Machine-learning estimates, not calculations

A Si vacancy next to Cu at an interstitial site (Vac(Si)–Cu(i)) in elemental silicon-I was studied in ML-HSE06 (remark: shallow levels aren't counted), where its transition level above valence band (+1/0) equals 0.23 eV.